Compound & Symmetry & System & Theory & Remark & Result \\
\hline
Ce4PuO10 & No. 139 & - & ML-r²SCAN & - & mean electron mass 14.5 electron masses \\
CF6N2 & No. 14 & - & ML-r²SCAN+rVV10 & - & mean electron mass 2.05 electron masses \\
Bi4PdS7 & No. 8 & - & ML-r²SCAN & - & predicted band gap 0.64 eV \\
Pd & Fm-3m & dilute Sb solute & ML-r²SCAN & - & heat of solution from its element -1.73 eV \\
amorphous In6Ge7Se40Te47 & - & - & ML-r²SCAN & a learned potential made the glass & static dielectric constant 23.2 \\
MgMo6Se8 & R-3 & - & ML-r²SCAN & - & energy of formation -0.68 eV per atom \\
AgMg2BS4 & No. 82 & hydrogen in an interstitial position & an ML model of the study of a defect (r²SCAN, against HSE06's band edges) & further charges may be stable & defect's formation energy in mid-gap, under the growth that favours it 1.87 eV \\
P21/c Ba2TiO4(10-1) on Cm B4C(010) & - & - & ML-r²SCAN+rVV10 with HSE06 band edges & - & valence offset (film less substrate) -2.39 eV \\